This document contains no calculations or measurements, only machine-learned estimates of what each named method would give. Some random noise has been added.

Within the ML-predicted HSE06 approximation, the association energy (neutral pair from neutral constituents, energy released on pairing) for a complex of a Ru dopant on a Si site and a Pt interstitial defect in zinc-blende SiGe (an ordered alloy) takes the value 1.43 eV.
In this work, the association energy (positive if bound) for neutral pair from neutral constituents for substitutional tin adjacent to substitutional zirconium in diamond cubic Si at the ML-predicted HSE06 level is about 1.16 eV.
For reference, the ML-predicted HSE06 pairing energy (isolated defects minus complex) for neutral pair from neutral constituents for Ag on Ge's site next to Pd on Ge's site in zinc-blende SiGe (F-43m, an ordered alloy) is 0.6 eV.
Property: binding energy (positive if they attract) (between neutral defects); system: a complex of a Mn interstitial defect and P substituting for Ge in zinc blende Si0.5Ge0.5 (F-43m, ordered alloy); ML-predicted HSE06 value: 0.4 eV.
What does ML-predicted HSE06 give for the neutral-interstitial binding energy of a single Pd interstitial attached to a vacancy decorated with one P on adjacent substitutional sites in diamond-cubic Ge (Fd-3m)? 3.14 eV.
The short answer is that the ML-predicted HSE06 binding energy E_b (positive means attraction) for neutral pair from neutral constituents for a fluorine–nickel defect pair (F_Ge–Ni_i) in zinc blende SiGe (ordered mixed crystal) is about 2.2 eV.
Within ML-predicted HSE06, the E_b for neutral pair from neutral constituents (energy released on pairing) for As replacing Si complexed with interstitial Nb (As_Si–Nb_i) in zincblende Si0.5Ge0.5 (ordered alloy structure) comes to about 0.3 eV.
Within ML-predicted HSE06, the stepwise interstitial binding energy for an extra Hf atom between lattice sites trapped by the TeV cluster in diamond-cubic Ge (remark: all defects neutral) comes to 2.7 eV.
